compound	method	shortest nearest-neighbour distance across the interface [angstrom]
Fm-3m NbN(100) on C2/c CaAl4O7(100)	ML-r2SCAN+rVV10	2.02
Fm-3m PbF2(111) on P-3m1 La2O3(0001)	ML-r2SCAN+rVV10	2.37
P4/nmm TaMoN(001) on Fm-3m Cu(100), fit 4	ML-r2SCAN+rVV10	2.18
I-4 Ni3P(110) on Fm-3m HfO2(111)	ML-r2SCAN+rVV10	1.91
cubic TiN (100) on a tetragonal AgInTe2 (001) substrate, fit 2	ML-r2SCAN+rVV10	2.86
cubic Pt (110) on a tetragonal CuBS2 (110) substrate	ML-r2SCAN+rVV10	2.12
rhombohedral As (0001) on a cubic YAg (110) substrate	ML-r2SCAN+rVV10	2.59
orthorhombic BaSiN2 (010) on a tetragonal ZnGa2S4 (100) substrate	ML-r2SCAN+rVV10	3.30
hexagonal MoSe2 (0001) on a cubic RuSi (110) substrate	ML-r2SCAN+rVV10	2.49
rhombohedral B13C2 (01-12) on a hexagonal Mg (0001) substrate	ML-r2SCAN+rVV10	2.14
P63/mmc PdTe(10-10) on I4/mmm Ba2ZnN2(001)	ML-r2SCAN+rVV10	3.11
cubic Cs2SnCl6 (111) on a cubic Pb (111) substrate, fit 3	ML-r2SCAN+rVV10	3.40
hexagonal K3Sb (10-10) on a tetragonal CuGaS2 (110) substrate	ML-r2SCAN+rVV10	2.59
Fm-3m YP(100) on R3m GeTe(11-20)	ML-r2SCAN+rVV10	2.40
rhombohedral LiPb (01-12) on a tetragonal Nb21S8 (100) substrate	ML-r2SCAN+rVV10	2.73
hexagonal Ti3Al (10-10) on an orthorhombic AlGaN2 (010) [wurtzite (10-10)] substrate	ML-r2SCAN+rVV10	1.98
rhombohedral RbHoO2 (10-11) on a tetragonal Si3Ge (112) [diamond structure (110)] substrate	ML-r2SCAN+rVV10	1.67
rhombohedral ZnGeO3 (0001) on a tetragonal CuInSe2 (110) substrate	ML-r2SCAN+rVV10	2.17
P-3m1 SnS2(0001) on R-3m NaRhO2(0001)	ML-r2SCAN+rVV10	2.76
tetragonal CdSiAs2 (101) on an InSe (0001) (P-6m2) substrate	ML-r2SCAN+rVV10	3.06
P6/mmm TiB2(0001) on F-43m ScAuSn(110), fit 2	ML-r2SCAN+rVV10	2.58
cubic NaI (110) on a rhombohedral CaCN2 (01-12) substrate	ML-r2SCAN+rVV10	2.44
cubic ScPtSb (110) on a cubic ZnS (110) substrate	ML-r2SCAN+rVV10	2.46
tetragonal TiAlN2 (001) [rock salt (100)] on a monoclinic CuAl (10-1) substrate	ML-r2SCAN+rVV10	2.06